Compound, Symmetry, Method, Shear elastic modulus [GPa]
orthorhombic Cr3Rh7, "Amm2, #38", ML-DFT (r2SCAN), 121
orthorhombic Y5RuSi2, "Pbam, #55", ML-DFT (r2SCAN), 38
monoclinic SrRuIn, "C2/m, #12", ML-DFT (r2SCAN), 24
monoclinic Ba8ZnGa2, "C2/m, #12", ML-DFT (r2SCAN), 8